Surrogate-model predictions

- monoclinic ZrO2 (P21/c), Ga on Zr's site next to Li on Zr's site: ML-hybrid DFT (HSE06) (remark: shallow levels aren't counted) (0/−) CTL above the VBM 1.12 eV
- diamond cubic silicon (Fd-3m), manganese–nitrogen defect pair (Mn_i–N_i): estimated hybrid DFT (HSE06) E_bind (> 0 is attractive) for n-type limit, E_F = E_c 2.19 eV
- HfSiO4 (I41/amd), Te migration by the vacancy mechanism, zircon-type, on O's site, paired with a vacancy of O, charge -2: surrogate DFT (r2SCAN) migration barrier 4.65 eV
- 4H-silicon carbide, sodium–nickel defect pair (Na_i–Ni_i): ML-predicted hybrid DFT (HSE06) E_bind (> 0 is attractive) for (Na_i-Ni_i)^2+ from Na_i^+ + Ni_i^+ -0.23 eV
- baddeleyite-type hafnium oxide, barium–cobalt defect pair (Ba_Hf–Co_i): ML-hybrid DFT (HSE06) E_bind (> 0 is attractive) for (Ba_Hf-Co_i)^3- from Ba_Hf^2- + Co_i^- 0.15 eV
- monoclinic gallium oxide, magnesium–gallium defect pair (Mg_Ga–Ga_i): ML-estimated hybrid DFT (HSE06) E_bind (> 0 is attractive) for n-type limit, E_F = E_c 0.77 eV
- HfZrO4 (Pc), As on Hf's site next to P on O's site, an ordered alloy: ML-hybrid DFT (HSE06) (remark: shallow levels aren't counted) (6+/4+) CTL above the VBM 1.78 eV
- hexagonal boron nitride, fluorine–vacancy defect pair (F_N–V_B): ML-estimated hybrid DFT (HSE06) (remark: shallow levels aren't counted) (0/−) CTL above the VBM 2.53 eV
- α-quartz SiO2 (P3221), Zn on Si's site next to interstitial H: ML-estimated hybrid DFT (HSE06) (remark: shallow levels aren't counted) (0/−) CTL above the VBM 1.54 eV
- corundum (alumina), tin–zirconium defect pair (Sn_Al–Zr_Al): surrogate hybrid DFT (HSE06) E_bind (> 0 is attractive) for n-type limit, E_F = E_c 1.04 eV
- α-tin monoxide (P4/nmm), germanium–nitrogen defect pair (Ge_Sn–N_O): ML-predicted hybrid DFT (HSE06) E_bind (> 0 is attractive) for (Ge_Sn-N_O)^0 from Ge_Sn^0 + N_O^- + h⁺ 0.21 eV
- w-aluminum nitride, scandium–beryllium defect pair (Sc_Al–Be_i): estimated hybrid DFT (HSE06) E_bind (> 0 is attractive) for (Sc_Al-Be_i)^2+ from Sc_Al^0 + Be_i^2+ 0.36 eV
- zinc-blende cadmium telluride, zirconium diffusing interstitially, +1 charge state: estimated DFT (r2SCAN) migration barrier 1.27 eV
- hexagonal lanthanum oxide, magnesium–nitrogen defect pair (Mg_La–N_O): ML-hybrid DFT (HSE06) E_bind (> 0 is attractive) for neutral defects 1.66 eV
- wurtzite gallium nitride, silver–lithium defect pair (Ag_Ga–Li_Ga): ML-estimated hybrid DFT (HSE06) E_bind (> 0 is attractive) for (Ag_Ga-Li_Ga)^2- from Ag_Ga^- + Li_Ga^- 0.23 eV
- zinc-blende GaAs (F-43m), In on Ga's site next to Ta on Ga's site: ML-estimated hybrid DFT (HSE06) (remark: shallow levels aren't counted) (+/0) CTL above the VBM 0.94 eV